Cu6SnWO10 in P-1 (for T = 300 K) was studied in ML-r2SCAN+U+rVV10, where its isotopically pure lattice thermal conductivity equals 3.5 W/(m K).

Within ML-r2SCAN+rVV10, the cubic CaSe (100)/cubic AlP (100) interface (remark: this method failed a lab check) is found to have a work of separation of 0.90 J/m².

amorphous Al26.9Hf15.1O32.4N25.5 was studied in ML-r2SCAN+rVV10 (remark: a learned potential made the glass), where its density equals 6.08 g/cm³.

Within ML-r2SCAN with HSE06's shift, amorphous Ge49Sb18Te13Se20 (remark: a learned potential made the glass; this method failed a lab check) is found to have a predicted Tauc gap of 0.38 eV.

titanium trialuminide in Pm-3m was studied in ML-DFT (r2SCAN), where its bulk modulus equals 115 GPa.

Rb3Fe3IO8 in R-3m was studied in ML-DFT (r2SCAN), where its mean electron effective mass equals 0.95 m_e.

Within ML-r2SCAN+rVV10, a (-211) slab of ordered InTe0.5S2.5 in P1 is found to have a surface energy of 0.38 J/m2.

Within ML-DFT (r2SCAN), Mo3Ag on top of amorphous ZrO2 (remark: a learned potential made the glass) is found to have a unrelaxed work of separation of 1.47 J/m².

Within ML-DFT (r2SCAN), a (150) slab of Hf3MoN in Cmcm is found to have a work function of 3.82 eV.

amorphous aluminum tin boron oxide (Al0.44Sn0.37B0.19O1.685) was studied in ML-DFT (r2SCAN) (remark: a learned potential made the glass), where its static dielectric constant equals 10.3.

Ir in Mo at 900 K was studied in ML-DFT (r2SCAN), where its free energy of segregation to grain boundaries equals -1.23 eV.

Y2PtAu3Sn4 in P-4m2 was studied in ML-DFT (r2SCAN), where its predicted band gap equals 0.00 eV.

Within ML-DFT (r2SCAN), Ac7VSi30 in P4/mbm is found to have a phonon-limited resistivity at 300 K of 76 μΩ cm.

Within ML-r2SCAN+rVV10, C2H6ClN5 in P2_12_12_1 is found to have a hole mass of 9.4 m_e.

Within ML-RPBE, the (10-1) surface of LaAu8Al2 in Pm is found to have an adsorption energy of CO by RPBE of -0.43 eV.

Within ML-DFT (r2SCAN), Cs2TlInF6 in Fm-3m is found to have a shear modulus of 13.0 GPa.

Within ML-DFT (r2SCAN), TiZn3/AlN (000-1) is found to have an interface energy of 1.66 J/m².

InGeH3CO3 in P2_1 was studied in ML-r2SCAN+D4, where its formation energy equals -1.00 eV/atom.

Pd2USe4 in I4_1/a was studied in ML-DFT (r2SCAN), where its electronic permittivity by r2SCAN equals 14.8.

Within ML-r2SCAN+rVV10 with HSE06 band edges, the interface between Fe (110) and HfO2 (001) (tetragonal zirconia type) is found to have an electron barrier of 1.85 eV.

amorphous Hf69Y21Al10 oxynitride with 33% N was studied in ML-r2SCAN+rVV10 (remark: a learned potential made the glass), where its Young's modulus equals 147 GPa.

Within ML-r2SCAN+rVV10, amorphous Si47B45Zr8 oxide (remark: a learned potential made the glass) is found to have a formation energy of -2.84 eV/atom.

TaPd2/6H-SiC (000-1) was studied in ML-DFT (r2SCAN), where its interface energy equals 1.55 J/m².

Within ML-r2SCAN+rVV10, bilayer InGeTe (remark: this method failed a lab check) is found to have a work of separation of 0.253 J/m².

A (010) slab of HfRh2 in Fmmm was studied in ML-DFT (r2SCAN), where its surface energy equals 2.23 J/m2.

Within ML-r2SCAN+rVV10 with HSE06 band edges, a film of tetragonal BaSe3 (100) on trigonal CaMg2As2 (0001) is found to have a valence offset (film less substrate) of -1.08 eV.

A (101) slab of sodium magnesium orthophosphate in Pnma (from the bulk band edges) was studied in ML-DFT (r2SCAN), where its ionization energy equals 5.75 eV.

Within ML-DFT (r2SCAN), GdIrC2 in Amm2 is found to have a bulk modulus of 186 GPa.

Within ML-DFT (r2SCAN), Hf2Ga on AlGaN2(0001) is found to have an interface energy of -1.18 J/m².

Nb6In2Ag3Sb9S30 in I4/mmm was studied in ML-hybrid DFT (HSE06), where its predicted band gap equals 0.71 eV.

amorphous Ga33Se39S28 was studied in ML-r2SCAN+rVV10 (remark: a learned potential made the glass), where its density equals 4.04 g/cm³.

the rhombohedral Sb2Te3 (0001)/orthorhombic KAuO2 (011) interface, fit 2 was studied in ML-r2SCAN+rVV10 (remark: this method failed a lab check), where its work of separation equals 0.29 J/m².